Task: estimate the ML-r2SCAN with HSE06 band edges result for Sb$_\text{Ge}$ in orthorhombic SnGeO$_{4}$ (space group Cmmm, No. 65) (under the most favorable growth conditions for the defect) (remark: further charges may be stable).
Answer: defect formation energy E^f for a mid-gap Fermi level -1.27 eV

Q: What does ML-r2SCAN with HSE06 band edges give for Sm on Ca's site in CaYAl3O7 (space group P21) (in the growth that favours it most) (remark: further charges may be stable)?
A: The defect formation energy E^f for a mid-gap Fermi level is -1.31 eV.

Q: What does ML-r2SCAN with HSE06 band edges give for Se$_\text{Ge}$ in triclinic Ge$_{3}$Se$_{4}$ (space group P$\bar{1}$, No. 2) (under the most favorable growth conditions for the defect) (remark: further charges may be stable)?
A: The defect formation energy E^f for a mid-gap Fermi level is 1.43 eV.

Task: estimate the ML-r2SCAN with HSE06 band edges result for V$_\text{Ba}$ in orthorhombic Ba$_{2}$MnO$_{3}$ (space group Immm, No. 71) (under the most favorable growth conditions for the defect) (remark: further charges may be stable).
Answer: defect formation energy E^f for a mid-gap Fermi level 0.45 eV

Q: What does ML-r2SCAN with HSE06 band edges give for Sb$_\text{Si}$ in trigonal GdSiO$_{3}$ (space group P321, No. 150) (under the most favorable growth conditions for the defect) (remark: further charges may be stable)?
A: The defect formation energy E^f for a mid-gap Fermi level is 2.16 eV.

Task: estimate the ML-r2SCAN+rVV10 with HSE06 band edges result for Bi$_\text{Se}$ in cubic PbSe$_{2}$ (space group Pa$\bar{3}$, No. 205) (under the most favorable growth conditions for the defect) (remark: further charges may be stable).
Answer: defect formation energy E^f for a mid-gap Fermi level 0.37 eV

Q: What does ML-r2SCAN with HSE06 band edges give for Se on O's site in La2O2Se (space group P-3m1) (in the growth that favours it most) (remark: further charges may be stable)?
A: The defect formation energy E^f for a mid-gap Fermi level is 1.96 eV.

Q: What does ML-r2SCAN with HSE06 band edges give for Y$_\text{Ag}$ in orthorhombic AgCuS (space group Pnma, No. 62) (under the most favorable growth conditions for the defect) (remark: further charges may be stable)?
A: The defect formation energy E^f for a mid-gap Fermi level is 3.06 eV.

Q: What does ML-r2SCAN+rVV10 with HSE06 band edges give for Dy on Na's site in Cs2NaErCl6 (space group Fm-3m) (in the growth that favours it most) (remark: further charges may be stable)?
A: The defect formation energy E^f for a mid-gap Fermi level is -2.25 eV.

Q: What does ML-r2SCAN+rVV10 with HSE06 band edges give for As on Se's site in La10Se19 (space group P42/n) (in the growth that favours it most) (remark: further charges may be stable)?
A: The defect formation energy E^f for a mid-gap Fermi level is 0.32 eV.

Task: estimate the ML model of the study of a defect (r2SCAN, against HSE06's band edges) result for N$_\text{O}$ in monoclinic LiLaW$_{2}$O$_{8}$ (space group P2/c, No. 13) (remark: further charges may be stable).
Answer: defect formation enthalpy at mid-gap E$_{F}$ under the growth conditions most favourable to the defect 2.29 eV

Q: What does an ML model of the study of a defect (r2SCAN+rVV10, against HSE06's band edges, with one trapped carrier's self-interaction removed) give for La on Sr's site in Sr2PBr (space group R-3m) (remark: further charges may be stable)?
A: The defect formation enthalpy at mid-gap E$_{F}$ under the growth conditions most favourable to the defect is -0.18 eV.